# Estimates from a network trained on simulations for known or invented materials (not calculations)

With ML-DFT-HSE06, we obtain for monoclinic PtN3O9 (space group P2/c, #13) an estimated Eg of 2.15 eV.
Calculations on monoclinic Hg2Mo2As3GaSe4 (space group Pm, #6) with ML-DD-RSH-CAM with spin-orbit coupling yield an estimated Eg of 0.92 eV.
With ML-r2SCAN+rVV10, we obtain for a 413 MAX phase AlTi4N3(0001)/TiO2(101) (I4_1/amd) stack (remark: this method failed a lab check) a separation work of 2.96 J/m2.
With ML-HSE06 + SOC, we obtain for the Al0.1875Ga0.8125P0.875Sb0.125/In0.125Al0.875P heterojunction, pseudomorphic on GaAs(001) (remark: this method failed a lab check) a conduction band step from Al0.1875Ga0.8125P0.875Sb0.125 to In0.125Al0.875P of -0.29 eV.
With ML-DFT-r2SCAN, we obtain for hexagonal Hf6CuSb2 (space group P-62m, #189) a Drude plasma energy ħΩ_p of 3.23 eV.
Calculations on the In0.5Al0.1875Ga0.3125As/In0.875Al0.125P heterojunction, pseudomorphic on In0.375Al0.625As(001) with ML-HSE06 + SOC (remark: this method failed a lab check) yield a conduction band step from In0.5Al0.1875Ga0.3125As to In0.875Al0.125P of 0.27 eV.
With ML-DFT-r2SCAN, we obtain for the neutral boron vacancy in orthorhombic WV2B4 (space group Immm, #71) (B-rich) a ΔEf of 0.73 eV.
With ML-r2SCAN+rVV10, we obtain for orthorhombic Te9Pd10Pt5 (space group Fmmm, #69) an estimated Eg of 0.00 eV.
With ML-r2SCAN+rVV10, without spin-orbit coupling, averaged at 300 K, over all directions, we obtain for monoclinic Rb5Na2Ag8V5O20 (space group C2, #5) a direction-averaged hole mass of 2.01 m_e.
With ML-r2SCAN+rVV10, we obtain for triclinic C14H11LiO4 (space group P-1, #2) a shear modulus of 6.6 GPa.
Calculations on a pyrochlore Bi2Ir2O7(111)/tetragonal MoP(001) stack with ML-r2SCAN+rVV10 (remark: this method failed a lab check) yield a separation work of 3.65 J/m2.
Calculations on the arsenic vacancy in orthorhombic Sr5Se2As6 (space group Pbam, #55) with ML-r2SCAN with HSE06 band edges (remark: further charges may be stable) yield a donor level (1+/0) above Ev of 0.59 eV.
Calculations on amorphous ZrO2–SiO2–Y2O3 (68 mol% ZrO2, 28.9 mol% SiO2, 3.1 mol% Y2O3) with ML-r2SCAN with HSE06's shift (remark: a learned potential made the glass; this method failed a lab check) yield an estimated Tauc bandgap Eg of 5.34 eV.
Calculations on the (100) surface of Er3Hf2Sn4 (space group P21/c) with ML-DFT-r2SCAN yield an electron work function of 4.59 eV.
With ML-r2SCAN with hybrid band edges, we obtain for a Hf0.7Sn0.3O2/4H-SiC gate stack (remark: a learned potential made the glass; this method failed a lab check) an electron tunneling barrier of -0.18 eV.
With ML-DFT-r2SCAN, we obtain for rhombohedral Nb4C3H (space group R-3m, #166) an incompressibility of 265 GPa.
Calculations on zirconium substituting for antimony in triclinic SrSb6O4(PO4)4 (space group P-1, #2) (in the growth that favours it most) with ML-r2SCAN with HSE06 band edges (remark: further charges may be stable) yield a formation energy (EF = Eg/2) of 1.68 eV.
With ML-r2SCAN+rVV10, we obtain for monoclinic V4OP (space group P2_1/c, #14) an estimated Eg of 0.00 eV.
With ML-r2SCAN and r2SCAN+rVV10, we obtain for monoclinic Rb3LiPu2S6 (space group C2/m, #12) a high-frequency dielectric constant of 5.46.
Calculations on Ge on As's site in Sr3As4 (space group Fdd2) (in the growth that favours it most) with ML-r2SCAN+rVV10 with HSE06 band edges (remark: further charges may be stable) yield a formation energy (EF = Eg/2) of 1.00 eV.
Calculations on monoclinic Si12H19BiTa2O4S (space group Pc, #7) with ML-r2SCAN+rVV10 yield a hole effective mass of 2.16 m_e.
With ML-r2SCAN with HSE06's shift, we obtain for amorphous Pb89Te11 oxide (remark: a learned potential made the glass; this method failed a lab check) an estimated Tauc bandgap Eg of 2.76 eV.
With ML-DFT-r2SCAN, we obtain for the neutral oxygen vacancy in orthorhombic Na2EuAuAl4O12 (space group Immm, #71) (O-rich) a ΔEf of 0.63 eV.
With ML-DFT-r2SCAN, we obtain for the (1 1 1) facet of orthorhombic Co3GeO6 (space group Cmc2_1, #36) an ionization energy of 5.93 eV.